Estimated by a model fitted to DFT

With ML-predicted r²SCAN, we obtain for Fe(i) diffusion in zinc-blende GaAs (charge state +3) a migration barrier of 0.85 eV. With ML-r²SCAN, we obtain for Zr(i) diffusion in zinc-blende ZnTe (charge state +2) a migration barrier of 1.24 eV. With ML-estimated r²SCAN, we obtain for H(i) diffusion in zinc-blende BAs (charge state +1) a migration barrier of 0.64 eV. Calculations on Ti migration by the interstitial mechanism in ZnSe (F-43m) (zinc-blende, charge +2) with ML-HSE yield a migration barrier of 1.25 eV. Calculations on vacancy-assisted diffusion of substitutional Re on Ga sites in wurtzite GaN (charge state -2) with ML-r²SCAN yield a migration barrier of 2.6 eV. With surrogate r²SCAN, we obtain for Ba(i) diffusion in 3C-SiC (charge state +2) a migration barrier of 1.87 eV. Calculations on S(i) diffusion in diamond-cubic C (charge state -2) with ML-predicted r²SCAN yield a migration barrier of 3.98 eV. Calculations on vacancy-assisted diffusion of substitutional Ta on Y sites in rhombohedral YOF (charge state -1) with ML-r²SCAN yield a migration barrier of 3.33 eV. With surrogate r²SCAN, we obtain for As migration by the interstitial mechanism in GeO2 (P3121) (α-quartz, charge +1) a migration barrier of 0.9 eV. With surrogate HSE, we obtain for In(i) diffusion in rhombohedral AlLaO3 (charge state +1) a migration barrier of 1.05 eV. With ML-predicted r²SCAN, we obtain for N(i) diffusion in corundum Al2O3 (charge state +1) a migration barrier of 2.52 eV. With ML-predicted r²SCAN, we obtain for Nb(i) diffusion in wurtzite BeO (charge state +5) a migration barrier of 3.05 eV. With surrogate HSE, we obtain for H(i) diffusion in bulk 2H-MoS2 (charge state -1) a migration barrier of 0.74 eV. Calculations on vacancy-assisted diffusion of substitutional Re on Si sites in diamond-cubic Si (charge state +1) with ML-r²SCAN yield a migration barrier of 2.25 eV. Calculations on vacancy-assisted diffusion of substitutional Br on O sites in rock-salt MgO (charge state -1) with ML-r²SCAN yield a migration barrier of 4.98 eV. With surrogate r²SCAN, we obtain for vacancy-assisted diffusion of substitutional I on Ni sites in fcc Ni a migration barrier of 1.37 eV. With ML-predicted r²SCAN, we obtain for vacancy-assisted diffusion of substitutional F on Nb sites in bcc Nb a migration barrier of 1.06 eV. With ML-predicted r²SCAN, we obtain for Ru(i) diffusion in monoclinic ZrO2 (charge state +2) a migration barrier of 3.54 eV. Calculations on Pt(i) diffusion in cuprite Cu2O (charge state +2) with ML-r²SCAN yield a migration barrier of 1.05 eV. Calculations on I migration by the vacancy mechanism in Ge (Fd-3m) (diamond-cubic, on Ge's site, paired with a vacancy of Ge, charge -1) with estimated HSE yield a migration barrier of 1.43 eV. With surrogate r²SCAN, we obtain for In migration by the vacancy mechanism in HfO2 (P21/c) (monoclinic, on Hf's site, paired with a vacancy of Hf, charge -5) a migration barrier of 2.35 eV. Calculations on Be migration by the vacancy mechanism in Pt (Fm-3m) (fcc, on Pt's site, paired with a vacancy of Pt) with surrogate r²SCAN yield a migration barrier of 0.78 eV. Calculations on vacancy-assisted diffusion of substitutional Sb on In sites in bixbyite In2O3 (charge state -1) with estimated r²SCAN yield a migration barrier of 2.49 eV. Calculations on Au(i) diffusion in fluorite-type CaF2 (charge state +1) with ML-predicted r²SCAN yield a migration barrier of 1.22 eV.